Machine-learning estimates, not calculations

- orthorhombic CaZrO3(001) with a double perovskite Ca3WO6(001) overlayer: estimated r2SCAN+rVV10 separation work 1.59 J m⁻²